Properties predicted by machine learning:

crystal	space group	case	method	remark	result
Sr3(BO3)P	P63/mmc	(10-10) surface, from the bulk band edges	ML-HSE06	-	ionization potential 3.52 eV
Si0.0625Ge0.9375/Si0.25Ge0.75 on Si(001)	-	-	ML-HSE06+SOC	this method failed a lab check	hole barrier from the first layer into the second 0.20 eV
AuGa2/O-terminated diamond(100) stack	-	-	ML-r²SCAN	-	interface energy -2.21 J/m²
B2PbS4	I422, tetragonal	-	ML-r²SCAN	-	formation energy -0.54 eV/atom